Estimated by a model fitted to DFT

* polar orthorhombic HfO2, Zr on Hf's site next to interstitial Li: ML-estimated HSE06 (remark: shallow levels aren't counted) -1/-2 level, VBM-referenced 5.67 eV